Neural-network predictions for known or invented materials

| crystal | space group | case | method | remark | result |
|---|---|---|---|---|---|
| CsCu7 | C2/m | (001) surface | ML-r2SCAN+rVV10 | - | WF 1.98 eV |
| β-Ga2O3/β-Ga0.5Al1.5O3 interface, pseudomorphic on β-AlIn0.25Ga0.75O3(001) | - | - | an ML model of a dielectric-dependent hybrid with spin–orbit coupling | this method failed a lab check | conduction band discontinuity ΔEc (positive if higher in β-Al1.5Ga0.5O3) 1.31 eV |
| indium phosphide (001) covered by vanadium digermanide | - | - | ML-DFT-r2SCAN | - | interfacial energy 1.02 J/m² |
| OsTi on amorphous HfO2 | - | - | ML-DFT-r2SCAN | a learned potential made the glass; this method failed a lab check | effective work function of the metal on the dielectric 3.77 eV |
| silver(111)/single-layer platinum disulfide contact | - | - | ML-r2SCAN+rVV10 | - | rigid work of separation 0.89 J/m² |
| SmScSeS2 | Pna21 | - | ML-r2SCAN+rVV10 | - | E_f -2.25 eV atom⁻¹ |
| cubic TmAu(110)/4H-CdBr2(0001) [4H polytype], coincidence cell 2 | - | - | ML-r2SCAN+rVV10 | this method failed a lab check | W_sep 0.56 J/m² |
| Ca2Bi2Se5 | P-3m1 | La on Ca's site | ML-r2SCAN+rVV10 with HSE06 band edges | further charges may be stable | (+1/0) charge transition level above the VBM 1.42 eV |
| Hf2ZrSb | P42/mmc | (211) surface | ML-DFT-r2SCAN | - | WF 3.61 eV |
| hexagonal titanium(0001) contact on tetragonal RuIn3(001) | - | - | ML-r2SCAN+rVV10 with HSE06 band edges | this method failed a lab check | ΦBn 0.34 eV |
| InSiS3 | C2/m | P dopant on a S site, in the growth that favours it most | ML-r2SCAN+rVV10 with HSE06 band edges | further charges may be stable | energy of defect formation with the Fermi level at the gap centre 0.89 eV |
| LaNiF5 | C2/c | - | ML-r2SCAN+U | - | E_f -3.45 eV atom⁻¹ |
| matlockite-type barium hydride bromide (001)/cubic carbon(100) | - | - | ML-r2SCAN+rVV10 | this method failed a lab check | W_sep 0.39 J/m² |
| VPaO5 | C2/c | - | ML-DFT-r2SCAN | - | E_f -3.17 eV atom⁻¹ |
| Li8Sb2Se | Immm | (010) surface | ML-r2SCAN+rVV10 | - | γ_surf 0.51 J/m² |
| LuPdAl | Pnma | (112) surface | ML-DFT-r2SCAN | - | WF 3.89 eV |